Neural-network predictions for possibly hypothetical materials.

ML-r2SCAN with HSE06 band edges gives a ZrCr2/Cd2SeTe(001) Schottky junction (remark: this method failed a lab check) a ΦBn of 0.00 eV.
ML-r2SCAN+rVV10 predicts that the Cd(10-10)/single-layer ZrNCl junction has an unrelaxed interfacial cleavage energy of 0.29 J/m².
an ML model of a dielectric-dependent hybrid with spin–orbit coupling gives KxAg1−xSbO3 (x = 0.5)/AgTaO3 on K0.5Ag0.5TaO3(001) (remark: this method failed a lab check) a valence band discontinuity ΔEv (positive if higher in K0.5Ag0.5SbO3) of -0.09 eV.
ML-r2SCAN+rVV10 predicts that Al3Sn2Ge3Se15I2 (space group P1) has a compression modulus of 19.2 GPa.
ML-r2SCAN predicts that Ca2Mg13Al2Ga2Au2 (110) (space group F-43m) has a surface formation energy of 0.81 J/m².
ML-r2SCAN gives Na4La3ScAg4Ge4 (space group R-3m) a formation energy from the elements of -0.45 eV atom⁻¹.
ML-r2SCAN+rVV10 gives the sodium chromium silver sulfide Na3Cr4AgS16 (space group P2_1/c) a formation energy from the elements of -0.68 eV atom⁻¹.
an ML model of the study of adsorption in HSE06 (starting from r2SCAN's structures) gives the (110) surface of BaAu2ZrO6 (space group C2/c) a HSE06 adsorption energy of F of 0.80 eV.
ML-r2SCAN gives Ca2Pt4CuP3 (space group P-4m2) a plasma energy of 4.12 eV.
ML-r2SCAN gives oxygen in ruthenium at 750 K a free energy change per solute atom on segregation from the bulk to grain boundaries of -1.43 eV.
ML-r2SCAN predicts that the gadolinium gallium oxide Gd11Ga5O24 (space group C2) has a conduction-band effective mass of 0.52 mₑ.
an ML model of a learned potential gives amorphous Al43Si21La21Ta15 oxide a volumetric mass density of 4.50 g cm⁻³.